Crystal	Symmetry	Case	Theory	Remark	Result
BaAsSe3	P21/c, monoclinic	N atom occupying a Se lattice site	ML-HSE06	further charges may be stable	(+1/0) CTL above the VBM 0.7 eV
Ba3Ge4	P-4m2, tetragonal	(114) face	an ML model of the study of adsorption in HSE06 (starting from r2SCAN's structures)	-	HSE06 adsorption energy of H -0.3 eV
K3VTa2O9	P63/mmc	-	ML-r2SCAN	-	high-frequency dielectric constant ε∞ 4.8
Li2MgBr4	I-42m, tetragonal	-	ML-r2SCAN+rVV10	-	hole effective mass 2.8 m_0
Al0.0625Ga0.9375As0.3125P0.6875–GaAs1−xPx (x = 0.8125) heterointerface on a (110) In0.125Ga0.875P substrate	-	-	ML-HSE06 + SOC	this method failed a lab check	ΔEc (GaAs0.1875P0.8125 relative to Al0.0625Ga0.9375As0.3125P0.6875) 0.0 eV
Im-3m Li (100)/R-3m B6P (10-11)	-	-	ML-r2SCAN+rVV10	this method failed a lab check	work of separation W_sep 2.7 J m-2
Te5Tl6O12	P-1, triclinic	(11-2) face	ML-r2SCAN	-	specific surface energy 0.2 J m-2
Pnma NiGe (001) on I4/mmm SrO2 (001)	-	-	ML-r2SCAN+rVV10 with HSE06 band edges	this method failed a lab check	n-type barrier height 3.1 eV
ScAlIn4N6	R3m	Eu on In's site, in the growth that favours it most	ML-r2SCAN with HSE06 band edges	further charges may be stable	ΔHf (EF = E_VBM + Eg/2) 1.1 eV
GdMnSbO6	P312, trigonal	(0001) face	ML-r2SCAN+U	-	specific surface energy 1.4 J m-2
interface between Mo2C and AlAs (110)	-	-	ML-r2SCAN	-	interface energy E_int 1.8 J m-2
Sr2Pt	Pnma, orthorhombic	-	ML-r2SCAN+rVV10	-	estimated band gap 0.0 eV